Estimates for ideal, clean interfaces

We ran estimated r2SCAN+rVV10 on Cmcm Nb2B3(010) on R-3m Bi(01-12) and found that its interfacial work of separation is 2.57 J/m^2.
When Fm-3m VN(100) on Fd-3m LiZn(110) is calculated with estimated r2SCAN+rVV10, the interfacial work of separation is 1.54 J/m^2.